Estimated by a model fitted to DFT

Formula & Symmetry & Case & Functional & Migration barrier [eV] \\
\hline
LaAlO3 & R-3c & Fe migration by the interstitial mechanism, rhombohedral, charge 0 & surrogate DFT (r2SCAN) & 1.25 \\
HfSiO4 & I41/amd & Ni migration by the interstitial mechanism, zircon-type, charge +1 & surrogate hybrid DFT (HSE06) & 0.44 \\
SiC & P63mc & Ti migration by the interstitial mechanism, 4H, charge +1 & surrogate hybrid DFT (HSE06) & 2.98 \\
TiN & Fm-3m & Au migration by the vacancy mechanism, rock-salt, on N's site, paired with a vacancy of N & ML-estimated DFT (r2SCAN) & 3.42 \\
CdTe & F-43m & C migration by the vacancy mechanism, zinc-blende, on Cd's site, paired with a vacancy of Cd, charge 0 & estimated DFT (r2SCAN) & 2.18 \\
rutile GeO2 & - & V_{O}-mediated Se_{O} diffusion, neutral charge state & surrogate DFT (r2SCAN) & 3.81 \\
Y3Al5O12 & Ia-3d & Ge migration by the interstitial mechanism, garnet, charge +4 & ML-DFT (r2SCAN) & 1.43 \\
polar orthorhombic HfO2 & - & Au_{i} diffusion, 1+ charge state & estimated DFT (r2SCAN) & 1.28 \\
AlAs & - & Ta_{i} diffusion, 5+ charge state & ML-estimated hybrid DFT (HSE06) & 2.65 \\
rhombohedral LiTaO3 & - & Si_{i} diffusion, 2+ charge state & ML-DFT (r2SCAN) & 1.52 \\
β-Ga2O3 & - & Mo_{i} diffusion, neutral charge state & ML-estimated hybrid DFT (HSE06) & 0.73 \\
GaP & - & Pd_{i} diffusion, neutral charge state & surrogate DFT (r2SCAN) & 0.44 \\
Si2N2O & Cmc21 & Mn migration by the interstitial mechanism, orthorhombic, charge 0 & ML-predicted hybrid DFT (HSE06) & 0.41 \\
Sc2O3 & Ia-3 & Y migration by the vacancy mechanism, bixbyite, on Sc's site, paired with a vacancy of Sc, charge -3 & ML-estimated hybrid DFT (HSE06) & 2.66 \\
anatase TiO2 & - & V_{Ti}-mediated Fe_{Ti} diffusion, 3- charge state & estimated hybrid DFT (HSE06) & 2.27 \\
monoclinic ZrO2 & - & Sb_{i} diffusion, 1+ charge state & ML-estimated DFT (r2SCAN) & 2.42 \\
hexagonal BN & - & Au_{i} diffusion, neutral charge state & ML-DFT (r2SCAN) & 0.23 \\
rhombohedral YOF & - & Ca_{i} diffusion, 2+ charge state & ML-DFT (r2SCAN) & 1.89 \\
zincblende ZnS & - & Al_{i} diffusion, 3+ charge state & surrogate hybrid DFT (HSE06) & 1.57 \\
α-quartz SiO2 & - & Cr_{i} diffusion, 1+ charge state & estimated DFT (r2SCAN) & 0.36 \\
rutile SnO2 & - & Nb_{i} diffusion, 5+ charge state & ML-predicted DFT (r2SCAN) & 1.14 \\
Ag & Fm-3m & F migration by the interstitial mechanism, fcc & estimated DFT (r2SCAN) & 0.3 \\
Si & - & V_{Si}-mediated La_{Si} diffusion, 1+ charge state & ML-predicted DFT (r2SCAN) & 2.6 \\
TaN & P-6m2 & C migration by the vacancy mechanism, WC-type, on Ta's site, paired with a vacancy of Ta & estimated DFT (r2SCAN) & 3.98 \\
hexagonal La2O3 & - & Br_{i} diffusion, 1+ charge state & estimated DFT (r2SCAN) & 1.11 \\
Y2O3 & Ia-3 & Mn migration by the interstitial mechanism, bixbyite, charge 0 & estimated hybrid DFT (HSE06) & 0.71 \\
AlN & - & Co_{i} diffusion, 2+ charge state & ML-predicted DFT (r2SCAN) & 1.58 \\
diamond-cubic C & - & Mn_{i} diffusion, 3+ charge state & surrogate DFT (r2SCAN) & 2.73 \\
ZnTe & F-43m & Cu migration by the interstitial mechanism, zinc-blende, charge +2 & ML-predicted hybrid DFT (HSE06) & 0.33 \\
fluorite-type CoSi2 & - & V_{Si}-mediated W_{Si} diffusion & ML-DFT (r2SCAN) & 2.35 \\
wurtzite BeO & - & C_{i} diffusion, 4+ charge state & ML-predicted DFT (r2SCAN) & 2.5 \\
MgO & - & Nb_{i} diffusion, neutral charge state & estimated hybrid DFT (HSE06) & 0.87 \\